# Estimates from a network trained on simulations for materials that may not exist (not first-principles results)

Ca₃V electrode on ZrO₂
functional: ML-r²SCAN
remark: a learned potential made the glass
work of separation with slabs frozen at the interface geometry: 3.55 J/m2